| Formula | Symmetry | Method | Drude plasma frequency [eV] |
|---|---|---|---|
| TiFe3Al2 | P4/mmm | ML-DFT-r2SCAN | 3.05 |
| CuPd9Ru4PtRh9 | P4/mbm | ML-DFT-r2SCAN | 4.66 |
| Hf2ZnSi5 | Pbam | ML-DFT-r2SCAN | 5.21 |
| Ag3PuBr8 | R-3m | ML-r²SCAN+rVV10 | 0.98 |
| Al9Co3Ag2Pd4Pt2 | R-3m | ML-DFT-r2SCAN | 4.66 |
| HfAl9Si14Ni11 | P-6m2 | ML-DFT-r2SCAN | 3.72 |
| Tb2PtAg3 | Pmm2 | ML-DFT-r2SCAN | 4.61 |
| Hf3IrTe8 | C2/m | ML-r²SCAN+rVV10 | 2.45 |
| V13O31 | P-6 | ML-DFT-r2SCAN | 0.59 |
| SrCo2Si | R-3m | ML-DFT-r2SCAN | 4.31 |
| ZrRh4Al3 | R-3m | ML-DFT-r2SCAN | 3.74 |
| MgZn2Ga7 | Cmmm | ML-DFT-r2SCAN | 7.27 |
| Y7Pd2S2 | Pm | ML-DFT-r2SCAN | 1.79 |
| PrZnCo14Ir3Pt3 | I-4m2 | ML-DFT-r2SCAN | 3.32 |
| Ti5Ge | P-62m | ML-DFT-r2SCAN | 2.50 |
| Ca3Au9Al2 | C2/c | ML-DFT-r2SCAN | 4.03 |
| CaAu4Si2 | C2/m | ML-DFT-r2SCAN | 4.53 |
| TaOs4Al3 | Im-3m | ML-DFT-r2SCAN | 5.51 |
| ZrReSi | Pnma | ML-DFT-r2SCAN | 2.70 |
| BaMgAs2 | Fmm2 | ML-r²SCAN+rVV10 | 1.05 |
| Sc4RhAg3 | P4/mmm | ML-DFT-r2SCAN | 5.06 |
| La6Rh5 | P-31c | ML-DFT-r2SCAN | 2.80 |
| Sc2La2Ti2N | I4_1/amd | ML-DFT-r2SCAN | 2.13 |
| Y5TeSb4 | C2/m | ML-DFT-r2SCAN | 3.14 |